According to ML-r²SCAN+rVV10 with HSE06 band edges, monolayer MoSe2 on Nb(110) (remark: this method failed a lab check) has an electron barrier of 0.76 eV.
According to ML-r²SCAN+rVV10 with HSE06 band edges, phosphorene monolayer contacted by ZrN(100) (remark: this method failed a lab check) has an electron barrier of 0.12 eV.
According to ML-r²SCAN+rVV10 with HSE06 band edges, antimonene monolayer contacted by Ir(100) (remark: this method failed a lab check) has an electron barrier of 1.00 eV.
According to ML-r²SCAN+rVV10 with HSE06 band edges, SnO monolayer contacted by TaS2 (remark: this method failed a lab check) has an electron barrier of 3.28 eV.
According to ML-r²SCAN+rVV10 with HSE06 band edges, TiS3 monolayer contacted by ZrC(100) (remark: this method failed a lab check) has an electron barrier of 0.17 eV.
According to ML-r²SCAN+rVV10 with HSE06 band edges, ZrNCl monolayer contacted by Fe(110) (remark: this method failed a lab check) has an electron barrier of 0.07 eV.
At the ML-r²SCAN+rVV10 with HSE06 band edges level, monolayer SnS on TaSe2 (remark: this method failed a lab check) shows an electron barrier of 1.90 eV.
At the ML-r²SCAN+rVV10 with HSE06 band edges level, SnSe monolayer contacted by NbS2 (remark: this method failed a lab check) shows an electron barrier of 1.55 eV.
According to ML-r²SCAN+rVV10 with HSE06 band edges, SnSe2 monolayer contacted by Ru(11-20) (remark: this method failed a lab check) has an electron barrier of 0.32 eV.
At the ML-r²SCAN+rVV10 with HSE06 band edges level, WSi2N4 monolayer contacted by Mo(111) (remark: this method failed a lab check) shows an electron barrier of 0.26 eV.
At the ML-r²SCAN+rVV10 with HSE06 band edges level, GaTe monolayer contacted by Pb(110) (remark: this method failed a lab check) shows an electron barrier of 0.43 eV.
At the ML-r²SCAN+rVV10 with HSE06 band edges level, GaSe monolayer contacted by Au(100) (remark: this method failed a lab check) shows an electron barrier of 0.99 eV.
At the ML-r²SCAN+rVV10 with HSE06 band edges level, monolayer α-In2Se3 (tetrahedral In down) on Ti3C2Cl2 (remark: this method failed a lab check) shows an electron barrier of 0.59 eV.
According to ML-r²SCAN+rVV10 with HSE06 band edges, arsenene monolayer contacted by Ca2N (remark: this method failed a lab check) has an electron barrier of 0.56 eV.
According to ML-r²SCAN+rVV10 with HSE06 band edges, α-In2Se3 monolayer (octahedral In down) contacted by Al(111) (remark: this method failed a lab check) has an electron barrier of -0.44 eV.
According to ML-r²SCAN+rVV10 with HSE06 band edges, α-In2Se3 monolayer (octahedral In down) contacted by W(111) (remark: this method failed a lab check) has an electron barrier of -0.12 eV.
At the ML-r²SCAN+rVV10 with HSE06 band edges level, BiOBr monolayer contacted by Ti3C2Cl2 (remark: this method failed a lab check) shows an electron barrier of -0.15 eV.
According to ML-r²SCAN+rVV10 with HSE06 band edges, BiOI monolayer contacted by Re(10-10) (remark: this method failed a lab check) has an electron barrier of -0.52 eV.
According to ML-r²SCAN+rVV10 with HSE06 band edges, phosphorene monolayer contacted by NbC(100) (remark: this method failed a lab check) has an electron barrier of 0.17 eV.
According to ML-r²SCAN+rVV10 with HSE06 band edges, monolayer SnO on CoSi2(111) (remark: this method failed a lab check) has an electron barrier of 1.58 eV.
According to ML-r²SCAN+rVV10 with HSE06 band edges, HfS2 monolayer contacted by Zn(0001) (remark: this method failed a lab check) has an electron barrier of 0.27 eV.
According to ML-r²SCAN+rVV10 with HSE06 band edges, InSe monolayer contacted by CoSi2(111) (remark: this method failed a lab check) has an electron barrier of 0.74 eV.
According to ML-r²SCAN+rVV10 with HSE06 band edges, ZrNCl monolayer contacted by 1T-TaS2 (remark: this method failed a lab check) has an electron barrier of 0.66 eV.
At the ML-r²SCAN+rVV10 with HSE06 band edges level, WSi2N4 monolayer contacted by TaSe2 (remark: this method failed a lab check) shows an electron barrier of 2.33 eV.
According to ML-r²SCAN+rVV10 with HSE06 band edges, monolayer phosphorene on graphite (remark: this method failed a lab check) has an electron barrier of 0.74 eV.
At the ML-r²SCAN+rVV10 with HSE06 band edges level, PdSe2 monolayer contacted by Ag(110) (remark: this method failed a lab check) shows an electron barrier of 0.69 eV.
According to ML-r²SCAN+rVV10 with HSE06 band edges, monolayer MoS2 on Tl(10-10) (remark: this method failed a lab check) has an electron barrier of 0.24 eV.
According to ML-r²SCAN+rVV10 with HSE06 band edges, monolayer BiOBr on TiC(100) (remark: this method failed a lab check) has an electron barrier of -0.20 eV.
At the ML-r²SCAN+rVV10 with HSE06 band edges level, HfS2 monolayer contacted by Cu(110) (remark: this method failed a lab check) shows an electron barrier of 0.27 eV.
According to ML-r²SCAN+rVV10 with HSE06 band edges, monolayer HfSe2 on Cr(110) (remark: this method failed a lab check) has an electron barrier of 0.30 eV.
According to ML-r²SCAN+rVV10 with HSE06 band edges, monolayer GaTe on Cd(0001) (remark: this method failed a lab check) has an electron barrier of 0.36 eV.
At the ML-r²SCAN+rVV10 with HSE06 band edges level, α-In2Se3 monolayer (tetrahedral In down) contacted by NiSi2(111) (remark: this method failed a lab check) shows an electron barrier of 0.51 eV.